Surrogate-model predictions

Calculations on hexagonal NdGa2 (10-12) on cubic ScSe (100) with surrogate r2SCAN+rVV10 yield an ideal work of separation of 1.33 J m-2.
Calculations on CsCl-type TmTl (111) on tetragonal NbAs (001) with surrogate r2SCAN+rVV10 yield an ideal work of separation of 2.89 J m-2.
Calculations on hexagonal LaCu2 (10-11) on rock-salt ThP (100) with surrogate r2SCAN+rVV10 yield an ideal work of separation of 1.65 J m-2.
Calculations on β-WP2 (010) on rhombohedral Ti8C5 (01-15) with surrogate r2SCAN+rVV10 yield an ideal work of separation of 2.98 J m-2.